formula & symmetry & functional & remark & result \\
\hline
monoclinic TlPdCl$_{3}$ & P2$_{1}$/m & ML-r²SCAN & - & vibrational Helmholtz free energy at 1000 K -484 meV per atom \\
La2Zn4PdGe3 & P-4m2 & ML-r²SCAN & - & interband ε$_{2}$ averaged over 800–2500 nm 29.4 \\
K2CdI4 & P21 & ML-r2SCAN+rVV10 & - & maximum phonon wavenumber 168 cm^-1 \\
W$_{0.64}$Sr$_{0.36}$O$_{2.28}$ glass & - & ML-r2SCAN+rVV10 & a learned potential made the glass & average coordination number of the cations 5.84 \\
monoclinic RbLiBaBr$_{4}$ & P2$_{1}$/m & ML-r2SCAN+rVV10 shifted to the HSE06 gap & - & optical birefringence at 589 nm 0.0240 \\
R-3m Ti8C5(0001) on Fm-3m Au(110) & - & ML-r2SCAN+rVV10 & - & ΔΦ (film relative to the substrate) -0.32 eV \\
trigonal CoAsCrBSe$_{6}$ & P3 & ML-r2SCAN+rVV10 & - & energy of the lowest non-ferromagnetic order relative to the ferromagnetic state -1 meV per magnetic atom \\
Cs2LiBiBr6 & P-43m & ML-r2SCAN+rVV10 shifted to the HSE06 gap & - & estimated absorption onset relative to the band gap 0.258 eV \\
Sr2Al12BMo3Pt2 & P2 & ML-r²SCAN & - & resistivity–mean free path product (ρλ) 35.5 ×10⁻¹⁶ Ω m² \\
cubic Ra$_{2}$PbHfO$_{6}$ & Fm-3m & ML-r2SCAN shifted to the HSE06 gap & - & n at 589 nm 2.16 \\
orthorhombic HfCo$_{9}$PtRh$_{4}$Au$_{2}$ & Pmmn & ML-r²SCAN & - & imaginary part of the interband dielectric function at 0.5 eV 85 \\
rhombohedral ScZr$_{3}$Ni$_{8}$ & R3m & ML-r²SCAN & - & mass per unit volume 8.04 g cm⁻³ \\
monoclinic Cd$_{5}$Sn$_{5}$Ge$_{2}$Se$_{12}$ & C2/m & ML-r2SCAN+rVV10 & - & stiffness matrix element C$_{13}$ 42 GPa \\
orthorhombic ThBrF$_{3}$ & Pnma & ML-r2SCAN shifted to the HSE06 gap & - & refractive index at 589 nm for light polarized along c 1.83 \\
Al$_{0.125}$In$_{0.875}$As–In$_{0.1875}$Al$_{0.0625}$Ga$_{0.75}$As heterointerface on a (110) In$_{0.6875}$Al$_{0.3125}$As substrate & - & ML-HSE06+SOC & - & estimated bandgap of the second layer 0.469 eV \\
orthorhombic ZrRh$_{6}$In$_{5}$ & Cmmm & ML-r²SCAN & - & imaginary permittivity ε″ at 633 nm 19.0 \\
LaSe2Br2 & P-1 & ML-r2SCAN+SOC & - & bandgap (r2SCAN, SOC included) 1.18 eV \\
rhombohedral Ni$_{4}$Cu$_{3}$In & R-3m & ML-r²SCAN & - & reflectivity for light of wavelength 633 nm 61.7 % \\
Zn2SiO4 & R-3 & ML-HSE06 & - & estimated band gap including spin-orbit coupling 4.86 eV \\
HgZn7S8 & F-43m & ML-r²SCAN & - & frequency of the strongest IR mode 246 cm^-1 \\
tetragonal MnGa(001) on top of rhombohedral Pt$_{2}$Te$_{3}$(0001) & - & ML-r2SCAN+rVV10 & - & ΔΦ (film relative to the substrate) -0.67 eV \\
orthorhombic Ca$_{2}$La$_{2}$O$_{5}$ & Cmcm & ML-r²SCAN & - & S-wave velocity V$_{S}$ 2.94 km/s \\
hexagonal BiNi$_{2}$Te$_{2}$ & P6$_{3}$/mmc & ML-r2SCAN+rVV10 & - & mass per unit volume 8.90 g cm⁻³ \\
orthorhombic Na$_{2}$PdZn$_{3}$ & Pmm2 & ML-r²SCAN & - & daylight transmission at 10 nm thickness 42.4 % \\
La2Rh3MgSn4 & P-4m2 & ML-r²SCAN & - & plasmonic figure of merit −ε′/ε″ at 633 nm 0.16 \\
Ba2Au3SnGe4 & Fm-3m & ML-r²SCAN & - & density of states at the Fermi level 0.339 per eV per atom \\
Si–C–N glass (33 at.% Si, 44 at.% C and 23 at.% N, mass density 2.188 g cm⁻³) & - & ML-r2SCAN+rVV10 & a learned potential made the glass; the potential biases the coordination & CN_avg 3.2 \\
hexagonal Sr$_{3}$TiO$_{5}$ & P-6m2 & ML-r²SCAN & - & magnetic moment per atom 0.000 μB/atom \\
LaAu4Sc & P-62m & ML-r²SCAN & - & volume-specific absorption cross-section σ$_{abs}$/V of a small sphere in H₂O (700–1350 nm) 6.44 μm²/μm³ \\
YV2Se4 & Cm & ML-r²SCAN & - & stiffness matrix element C$_{11}$ 109 GPa \\
triclinic Fe$_{6}$TeRuO$_{16}$ & P1 & ML-r2SCAN+U & - & stiffness matrix element C$_{13}$ 127 GPa \\
Ba2NbO3(PO4) & Cm & ML-r2SCAN+U shifted to the HSE06 gap & - & long-wavelength birefringence 0.046 \\